These calculated values have been blurred a little, so none is exact

| crystal | symmetry | case | method | remark | result |
|---|---|---|---|---|---|
| 3C-SiC | F-43m | molybdenum interstitial migration, 1+ charge state, unpaired electrons: 1 | approximate r2SCAN | - | migration barrier in all three dimensions 2.08 eV |
| YOF | R-3m | Hf migration by the interstitial mechanism, rhombohedral, charge +4 | approximate HSE06 | r2SCAN's barrier changed by +0.34 eV from the smaller supercell to the larger, so it may not be converged in the cell's size; In r2SCAN the search met a form with two or more host atoms on other elements' sites, 3.1 eV under the path's top; The lowest form's or the saddle's largest moves, in the smaller cell and then in HSE06, add up to over 0.8 Å, so HSE06's value is less sure | E<sub>m</sub> in the (0 0 1) plane 3.44 eV |
| β-Si<sub>3</sub>N<sub>4</sub> | P6<sub>3</sub>/m | germanium interstitial migration, neutral charge state | approximate r2SCAN | - | [0 0 1] migration barrier 0.05 eV |